Machine-learning estimates, not calculations

Task: estimate the ML-estimated r²SCAN+rVV10 result for Fm-3m LaBi(100)/Pnma GeSe(100) (remark: this method failed a lab check: work of separation).
Answer: interfacial work of separation 0.67 J m-2